Surrogate-model predictions

Compound & Method & Remark & Result \\
\hline
tetragonal TiAl(001)/orthorhombic FeP$_{2}$(001) junction & ML-predicted r2SCAN+rVV10 & this method failed a lab check: work of separation & work of interfacial separation 4.85 J m⁻² \\
Pm-3n Nb3Ge(100) on I4/mmm NbGa3(112) & ML-predicted r2SCAN+rVV10 & - & work of interfacial separation 3.53 J m⁻² \\
α-Ti$_{2}$Se(010)/hcp Os(10$\bar{1}$1) junction & ML-predicted r2SCAN+rVV10 & - & work of interfacial separation 4.62 J m⁻² \\
monoclinic TaSb$_{2}$(20$\bar{1}$)/β-W(110) junction & ML-predicted r2SCAN+rVV10 & - & work of interfacial separation 3.09 J m⁻² \\
hexagonal Tc(0001)/tetragonal CaMoO$_{4}$(112) junction & ML-predicted r2SCAN+rVV10 & this method failed a lab check: work of separation & work of interfacial separation 1.28 J m⁻² \\
β-Mn-type Mo$_{3}$Al$_{2}$C(110)/hexagonal PtSn(10$\bar{1}$0) junction & ML-predicted r2SCAN+rVV10 & - & work of interfacial separation 2.79 J m⁻² \\
cubic SrPd$_{2}$(100)/tetragonal FePt(100) junction & ML-predicted r2SCAN+rVV10 & - & work of interfacial separation 2.85 J m⁻² \\
Fm-3m Cu(111) on P6/mmm ThNi2(10-10) & ML-predicted r2SCAN+rVV10 & - & work of interfacial separation 3.19 J m⁻² \\
bcc W(111)/orthorhombic TiGe$_{2}$(010) junction & ML-predicted r2SCAN+rVV10 & - & work of interfacial separation 4.17 J m⁻² \\
fcc Pt(111)/rhombohedral MgPdF$_{6}$(01$\bar{1}$2) junction & ML-predicted r2SCAN+rVV10 & this method failed a lab check: work of separation & work of interfacial separation 1.02 J m⁻² \\
Pca21 ZrO2(210) on R-3 MgTiO3(01-12) & ML-predicted r2SCAN+rVV10 & - & work of interfacial separation 1.87 J m⁻² \\
cubic HoTl(111)/cubic ZrMo$_{2}$(111) junction & ML-predicted r2SCAN+rVV10 & - & work of interfacial separation 3.77 J m⁻² \\
orthorhombic Nb$_{2}$C(201)/cubic DyH$_{2}$(111) junction & ML-predicted r2SCAN+rVV10 & - & work of interfacial separation 2.48 J m⁻² \\
orthorhombic NbB(001)/tetragonal AcOCl(001) junction & ML-predicted r2SCAN+rVV10 & this method failed a lab check: work of separation & work of interfacial separation 0.88 J m⁻² \\
fluorite-type NiSi$_{2}$(111)/body-centered tetragonal In(001) junction & ML-predicted r2SCAN+rVV10 & - & work of interfacial separation 1.42 J m⁻² \\
D03 LaMg$_{3}$(100)/tetragonal TiGa$_{3}$(001) junction & ML-predicted r2SCAN+rVV10 & - & work of interfacial separation 2.16 J m⁻² \\
Ba(110) coating on ZrSiO$_{4}$(100) & ML-predicted r2SCAN+rVV10 & this method failed a lab check: a work of adhesion's change between two substrates & work of separation (WoS) 0.99 J m⁻² \\
Pnma YAlO3(001) on Cmc21 Si2N2O(100) & ML-predicted r2SCAN+rVV10 & - & work of interfacial separation 3.63 J m⁻² \\
hexagonal NbAu$_{2}$(11$\bar{2}$0)/triclinic Nb$_{2}$Se$_{9}$(001) junction & ML-predicted r2SCAN+rVV10 & this method failed a lab check: work of separation & work of interfacial separation 1.78 J m⁻² \\
Ag2BaSnSe4(001) (I222) with a PdCu3(100) (Pm-3m) overlayer & ML-predicted r2SCAN+rVV10 & this method failed a lab check: work of separation & work of interfacial separation 1.62 J m⁻² \\
tetragonal CoPt(001)/zinc-blende AlSb(110) junction & ML-predicted r2SCAN+rVV10 & this method failed a lab check: work of separation & work of interfacial separation 2.63 J m⁻² \\
cubic RbBr(110)/perovskite NdScO$_{3}$(100) junction & ML-predicted r2SCAN+rVV10 & - & work of interfacial separation 0.56 J m⁻² \\
β′-TaRu(110)/hexagonal La(0001) junction & ML-predicted r2SCAN+rVV10 & - & work of interfacial separation 3.02 J m⁻² \\
rhombohedral Ti$_{2}$O$_{3}$(0001)/trigonal AlPO$_{4}$(0001) junction & ML-predicted r2SCAN+rVV10 & this method failed a lab check: work of separation & work of interfacial separation 2.74 J m⁻² \\
antifluorite Rh$_{2}$P(100)/cubic SrHg(100) junction & ML-predicted r2SCAN+rVV10 & - & work of interfacial separation 3.24 J m⁻² \\
tetragonal Mn$_{2}$Au(103)/rhombohedral BaTiO$_{3}$(11$\bar{2}$0) junction & ML-predicted r2SCAN+rVV10 & this method failed a lab check: work of separation & work of interfacial separation 1.43 J m⁻² \\
pyrite-type CuS$_{2}$(110)/orthorhombic CsPbBr$_{3}$(010) junction & ML-predicted r2SCAN+rVV10 & this method failed a lab check: work of separation & work of interfacial separation 0.32 J m⁻² \\
Pm-3m YbPd(111) on Im-3m Nb(110) & ML-predicted r2SCAN+rVV10 & - & work of interfacial separation 3.12 J m⁻² \\
cubic SrHg(110)/cubic La$_{2}$Hf$_{2}$O$_{7}$(110) junction & ML-predicted r2SCAN+rVV10 & this method failed a lab check: work of separation & work of interfacial separation 0.92 J m⁻² \\
CrB-type NiB(010)/fcc Al(100) junction & ML-predicted r2SCAN+rVV10 & - & work of interfacial separation 3.05 J m⁻² \\
Fm-3m Ir(111) on I-42d AgInS2(110) & ML-predicted r2SCAN+rVV10 & this method failed a lab check: work of separation & work of interfacial separation 1.93 J m⁻² \\
K2PtCl4(201) (P4/mmm) with a Cs2S(101) (Pnma) overlayer & ML-predicted r2SCAN+rVV10 & - & work of interfacial separation 0.4 J m⁻² \\